Predictions of a model fitted to DFT for materials that may not exist (not calculations).

SrSnF4 (P4/nmm) by ML-HSE06 → predicted band gap 4.4 eV
Y11Sc6SnAs6Pd2 (R-3m) by ML-r2SCAN → B0 72 GPa
Sr0.5Pb0.5SnO3/KTaO3 on Ba0.5Pb0.5Hf0.75Sn0.25O3(001) by an ML model of a dielectric-dependent hybrid with spin–orbit coupling (remark: this method failed a lab check) → Ev(first layer) - Ev(second layer) 0.2 eV
amorphous Ga58Al42 oxynitride with 27% N by ML-r2SCAN (remark: a learned potential made the glass) → predicted band gap including tail states 2.6 eV